compound, symmetry, case, theory, remark, E(0/−1) - E_VBM [eV]
As2InY, P3m1, As vacancy, ML-r2SCAN with HSE06 band edges, further charges may be stable, 0.62
In2O3, R-3c, Mg on In's site, ML-HSE06, further charges may be stable, 0.71
Ag2Al2OTe3, C2, Ir-for-Te substitution, ML-HSE06, further charges may be stable, 0.55
F4Zr, P2_1/c, Eu-for-Zr substitution, ML-r2SCAN with HSE06 band edges, further charges may be stable, 3.26
SSb2Se2, R3m, Si-for-Sb substitution, ML-HSE06, further charges may be stable, 0.37
BCa3N3, P4/mmm, Li-for-Ca substitution, ML-r2SCAN with HSE06 band edges, further charges may be stable, 0.15
BaAgScS3, P21/m, Ag vacancy, ML-HSE06, further charges may be stable, 0.04
ordered Sr5Si0.5Ge0.5AsP, P2_1/c, C-for-P substitution, ML-HSE06, further charges may be stable, 0.79
SiGeAs2S7, Cm, N on S's site, ML-r2SCAN+rVV10 with HSE06 band edges, further charges may be stable, 0.79
As2BK2Na, Cmce, As self-interstitial, ML-r2SCAN+rVV10 with HSE06 band edges, further charges may be stable, 1.07
pyrite-type N2Si, -, Se-for-N substitution, ML-r2SCAN with HSE06 band edges, further charges may be stable, 4.49
Na4Sc2FeSbS8, P1, F on S's site, ML-HSE06, further charges may be stable, 1.48
Ca2O4Sn, Pbam, Li-for-Ca substitution, ML-DD-RSH-CAM, further charges may be stable, 2.15
ordered CaSi0.5Ge0.5N2, C222_1, N vacancy, ML-HSE06, further charges may be stable, 3.24
ordered In0.75Al0.25P, P-43m, Mg-for-Al substitution, ML-HSE06, further charges may be stable, 0.07
Li3BN2, P21/c, S on N's site, ML-r2SCAN with HSE06 band edges, further charges may be stable, 3.41